Machine-learning estimates, not calculations

Crystal & Functional & Remark & Work of separation [J/m²] \\
\hline
cubic ScPd$_{3}$(111) on top of orthorhombic BaTiO$_{3}$(100) & estimated r²SCAN+rVV10 & this method failed a lab check: work of separation & 1.8 \\
P63/mmc La(0001) on Fm-3m Xe(111) & estimated r²SCAN+rVV10 & this method failed a lab check: work of separation & 0.14 \\
Pnma Ca2SiO4(100) on Pm-3m KMgH3(110) & estimated r²SCAN+rVV10 & - & 0.77 \\
I4/mcm Nb5Ge3(101) on Fm-3m Ag(111) & estimated r²SCAN+rVV10 & - & 2.36 \\
tetragonal MoO$_{2}$(100) on top of β-TeO$_{3}$(01$\bar{1}$2) & estimated r²SCAN+rVV10 & this method failed a lab check: work of separation & 2.87 \\
hexagonal Be(10$\bar{1}$1) on top of cubic Laves phase PrPt$_{2}$(111) & estimated r²SCAN+rVV10 & - & 3.09 \\
orthorhombic BaAg$_{2}$(011) on top of cubic TiW(100) [bcc (100)] & estimated r²SCAN+rVV10 & - & 1.79 \\
In(101) on CaO(110) (rock salt structure) & estimated r²SCAN+rVV10 & this method failed a lab check: a work of adhesion's change between two substrates & 1.21 \\